Neural-network predictions

ML-r2SCAN+rVV10 run on tetragonal CuAl2 (110) on top of trigonal La2O3 (01-11), coincidence cell 3 finished: interfacial dipole = 2.25 eV
ML-DFT (PBEsol) run on Tb18CuAl5 (P-62m) (remark: 4f moments left out) finished: total magnetic moment per atom = 0.001 μB per atom
ML-r2SCAN+rVV10 run on AlB2-type ThNi2 (10-11) on top of cubic LaSe (100) finished: ΔΦ (ThNi2 relative to LaSe) = 1.17 eV
ML-r2SCAN+rVV10 run on Pm-3m TmTl(100) on P42/mnm TiO2(100) finished: interfacial dipole = -1.95 eV